ML-r2SCAN+rVV10 with HSE06 band edges predicts that P4_2/mnm MoO2 (100)/C2/c LuNbO4 (010) (remark: this method failed a lab check) has an n-type SBH of 2.02 eV.

ML-r2SCAN+rVV10 with HSE06 band edges gives Au(111) on MgSiN2(100) (β-NaFeO2 structure) an n-type SBH of 3.67 eV.

ML-HSE gives Ca2SeI2 (space group R-3m) an estimated E_gap of 3.69 eV.

ML-r2SCAN+rVV10 gives the Fm-3m Na2O (111)/Fm-3m PbSe (111) interface (remark: this method failed a lab check) a work of separation W_sep of 0.65 J m⁻².

ML-r²SCAN gives HgPuV2O8 (space group C2/m, No. 12) a mean κ_lat at 300 K with no phonon–isotope scattering (r2SCAN phonon BTE) of 2.09 W/(m·K).

ML-r²SCAN predicts that Ti4Ni2AsN3 (space group C2/m, No. 12) has an intrinsic resistivity at 300 K of 58 micro-ohm cm.

ML-r²SCAN gives a neutral S-site vacancy (V_S) in SZrN2 (space group P3m1, No. 156) (S-rich) a defect formation enthalpy ΔHf of 1.24 eV.

ML-r2SCAN+rVV10 predicts that ordered WS0.5Se1.5 (space group Pbcm, No. 57) (temperature: 300) has a mean κ_lat at 300 K with no phonon–isotope scattering (r2SCAN phonon BTE) of 42 W/(m·K).